Machine-learning estimates, not calculations

ML-r2SCAN+rVV10 run on Pm-3m ZrRh3(111) on P6422 TaSi2(0001) finished: interfacial work of separation = 5.14 J m⁻²
ML-r2SCAN+rVV10 run on AlTi₄N₃(0001)/TaO₂(100) interface finished: interfacial work of separation = 4.35 J m⁻²
ML-r2SCAN+rVV10 run on CuTe(001)/Ta₃B₂(100) interface finished: interfacial work of separation = 1.79 J m⁻²
ML-r2SCAN+rVV10 run on Nb₃Pt(100)/PtGe₂(010) interface finished: interfacial work of separation = 3.41 J m⁻²
ML-r2SCAN+rVV10 run on Ag(110)/TiO(20-1) interface finished: interfacial work of separation = 1.84 J m⁻²
ML-r2SCAN+rVV10 run on LaRh(010)/Ti₂O(01-11) interface finished: interfacial work of separation = 2.06 J m⁻²
ML-r2SCAN+rVV10 run on Nb₃Ge(100)/BaHI(001) interface (remark: this method failed a lab check: work of separation) finished: interfacial work of separation = 0.58 J m⁻²
ML-r2SCAN+rVV10 run on hexagonal Co(10-10)/CaPtF₆(01-12) interface (remark: this method failed a lab check: work of separation) finished: interfacial work of separation = 1.09 J m⁻²